Machine-learning estimates, not calculations

The Li_i defect immediately neighbouring a vacant In site in zinc-blende InP was studied in ML-estimated HSE06, where its pair binding energy (v_In(-1) + Li_i(+1) → v_In–Li_i(0)) equals 0.73 eV. Within surrogate HSE06, the Na-on-Ga substitution and an extra N atom between lattice sites on neighbouring sites in wurtzite GaN [P63mc] is found to have a fixed-charge binding energy (q = 0) of 2.23 eV. A complex of a vacant arsenic site and an extra, interstitial lithium atom in ZB GaAs was studied in ML-predicted HSE06, where its neutral binding energy equals 1.51 eV. Within ML-predicted HSE06, the nearest-neighbour configuration of the N_O substitutional defect and Be occupying one Si site in α-quartz SiO2 [P3221] is found to have an energy gain upon Be_Si(0) + N_O(+1) → Be_Si–N_O(+1) of 3.59 eV. A nearest-neighbor pair of Zr in place of one In atom and a Be_In substitution in bixbyite In2O3 [Ia-3] was studied in surrogate HSE06, where its binding energy of the +2 complex equals -0.06 eV. Substitutional magnesium on the aluminum sublattice next to magnesium in place of one aluminum atom in cubic AlAs was studied in ML-HSE06, where its binding energy with the Fermi level at mid-gap equals -0.37 eV. Within surrogate HSE06, Hf at a site normally held by In and Sc at a site normally held by Zn on neighbouring sites in InGaZnO4 [P2/m] (an ordered alloy) is found to have a pair binding energy (Hf_In(+1) + Sc_Zn(+1) → Hf_In–Sc_Zn(+2)) of -0.12 eV. Interstitial H adjacent to Ti occupying one Hf site in polar orthorhombic HfO2 [Pca21] was studied in estimated HSE06, where its Fermi-level-dependent binding energy at the host's own trapped hole's level equals 0.03 eV.